# Surrogate-model predictions for real and hypothetical materials (not first-principles results)

With ML-DFT (r2SCAN), we obtain for EuIn3 (space group P63/mmc) a Debye temperature of 167 K.

Calculations on MnIn2Se3S (space group P1) with ML-DFT (r2SCAN) yield a Debye temperature of 202 K.

With ML-DFT (r2SCAN), we obtain for Tm3GaSb2Ru2 (space group P-6m2) a Debye temperature of 263 K.

Calculations on MnNiCuZn (space group F-43m) with ML-DFT (r2SCAN) yield a Debye temperature of 356 K.